{"formula": "LaMg3N3", "sg": "C2/m", "xc": "ML-HSE06", "ε_inf": 5.9}
{"formula": "melt-quenched amorphous Ga12As21Se9S58", "xc": "ML-HSE06", "remark": "a learned potential made the glass", "predicted E_g (without band tails) [eV]": 2.3}
{"formula": "HfTiSn", "sg": "P-62m", "xc": "ML-r²SCAN", "bulk resistivity at room temperature [uOhm cm]": 57}
{"formula": "Cs7RbSi24As24", "sg": "P3", "case": "neutral cesium monovacancy, Cs-rich chemical potentials", "xc": "ML-r²SCAN", "energy of formation [eV]": 2.3}